| formula | space group | case | functional | remark | result |
|---|---|---|---|---|---|
| In$_{0.5}$Ga$_{0.5}$Sb/InAs$_{0.875}$Sb$_{0.125}$, coherently strained to (001)-oriented GaSb | - | - | ML-HSE06 + spin-orbit coupling | this method failed a lab check | valence band discontinuity ΔE$_{v}$ (positive if higher in In$_{0.5}$Ga$_{0.5}$Sb) 0.6 eV |
| La$_{3}$Mg/a-ZrO$_{2}$ gate stack | - | - | ML-r2SCAN | a learned potential made the glass; this method failed a lab check | gate electrode EWF 3.6 eV |
| hexagonal Na$_{2}$LiInO$_{2}$ | P-62m | - | ML-GW (G0W0 from r2SCAN) | - | predicted band-gap energy 2.2 eV |
| orthorhombic Tl$_{14}$Si$_{7}$Ag$_{2}$Te$_{8}$O$_{44}$ | Amm2 | (110) slab | ML-r2SCAN+rVV10 | - | surface energy γ 0.6 J m⁻² |